Q: What does ML-r2SCAN, quasi-harmonic to first order give for CdBeO$_{2}$ (Pbca)?
A: The α$_{V}$/3 at 300 K (r2SCAN) is 6.6 ppm/K.

Q: What does ML-r2SCAN, quasi-harmonic to first order give for CaGd$_{2}$O$_{4}$ (Pnma)?
A: The α$_{V}$/3 at 300 K (r2SCAN) is 12.5 ppm/K.

Task: estimate the ML-r2SCAN, quasi-harmonic to first order result for RbBa$_{3}$Nd$_{3}$Si$_{6}$O$_{20}$ (Ama2).
Answer: α$_{V}$/3 at 300 K (r2SCAN) 8.0 ppm/K

Q: What does ML-r2SCAN, quasi-harmonic to first order give for RbP$_{4}$N$_{7}$ (Pnma)?
A: The α$_{V}$/3 at 300 K (r2SCAN) is 4.7 ppm/K.

Task: estimate the ML-r2SCAN+rVV10, quasi-harmonic to first order result for PrTm$_{3}$S$_{6}$ (P2$_{1}$/m).
Answer: α$_{V}$/3 at 300 K (r2SCAN) 9.1 ppm/K

Task: estimate the ML-r2SCAN, quasi-harmonic to first order result for Ca$_{7}$Ge$_{4}$N$_{10}$ (R$\bar{3}$m).
Answer: α$_{V}$/3 at 300 K (r2SCAN) 9.9 ppm/K

Task: estimate the ML-r2SCAN result for CsCa$_{6}$Sc$_{3}$Cd$_{2}$O$_{13}$ (Pmn2$_{1}$).
Answer: average linear thermal expansion coefficient at 300 K 10.5 ppm/K

Q: What does ML-r2SCAN, quasi-harmonic to first order give for Mg4CdTe5 (P3m1)?
A: The α$_{V}$/3 at 300 K (r2SCAN) is 5.4 ppm/K.

Task: estimate the ML-r2SCAN, quasi-harmonic to first order result for BaMgSi (P4/nmm).
Answer: α$_{V}$/3 at 300 K (r2SCAN) 15.4 ppm/K

Q: What does ML-r2SCAN, quasi-harmonic to first order give for V$_{2}$CrGa (F$\bar{4}$3m)?
A: The α$_{V}$/3 at 300 K (r2SCAN) is 10.8 ppm/K.

Task: estimate the ML-r2SCAN, quasi-harmonic to first order result for Sr6Nd2Al4O15 (C2).
Answer: α$_{V}$/3 at 300 K (r2SCAN) 10.5 ppm/K

Q: What does ML-r2SCAN, quasi-harmonic to first order give for Ho$_{3}$GaO$_{6}$ (P$\bar{3}$m1)?
A: The α$_{V}$/3 at 300 K (r2SCAN) is 7.8 ppm/K.

Q: What does ML-r2SCAN, quasi-harmonic to first order give for Hf$_{5}$As$_{6}$ (C2/m)?
A: The α$_{V}$/3 at 300 K (r2SCAN) is 9.3 ppm/K.

Task: estimate the ML-r2SCAN, quasi-harmonic to first order result for Sr$_{2}$Zn$_{3}$Zr$_{3}$ (Pmmm).
Answer: α$_{V}$/3 at 300 K (r2SCAN) 13.4 ppm/K

Q: What does ML-r2SCAN, quasi-harmonic to first order give for Cs$_{2}$NbVS$_{5}$ (Cm)?
A: The α$_{V}$/3 at 300 K (r2SCAN) is 23.5 ppm/K.

Task: estimate the ML-r2SCAN, quasi-harmonic to first order result for CdTa$_{2}$O$_{6}$ (P$\bar{3}$1m).
Answer: α$_{V}$/3 at 300 K (r2SCAN) 7.1 ppm/K